monoclinic ordered LiBaSe0.5S2.5 in C2/m, (10-1) slab; ML-r2SCAN+rVV10; valence band maximum below the vacuum level 4.69 eV
SrLa10Sn6As2Rh3 in P4/mmm, (001) surface; ML-r2SCAN; nitrogen adsorption energy calculated with the r²SCAN functional -0.33 eV
cubic Ba5Ga2PdSb4 in Im-3; ML-PBEsol + SOC; ρ(300 K) 144 micro-ohm cm
orthorhombic IrO8SbSc2 in Cmmm; ML-r2SCAN; total (electronic + ionic) dielectric constant 20.1
trigonal CrO6SnTa in P-31c; ML-r2SCAN+U; electron band mass 1.11 m₀
Mg2YSbN4 in P2/c; ML-r2SCAN+rVV10; rigidity modulus 113 GPa
rhombohedral ordered Zr2.5Hf0.5As2 in R-3m, (10-110) slab; ML-r2SCAN; E_vac − EF 3.71 eV
orthorhombic Br4Cu2Mg in Ibam; ML-r2SCAN; electron band mass 0.31 m₀